These calculated values have been blurred a little, so none is exact

approximate HSE run on zircon-type HfSiO4 (I41/amd), Mo diffusing interstitially, +2 charge state, unpaired electrons: 2 finished: Em along [0 0 1] = 1.17 eV
approximate r²SCAN run on bcc Nb (Im-3m), vacancy-mediated Mn diffusion on the Nb sublattice finished: migration barrier for 3D percolation = 0.53 eV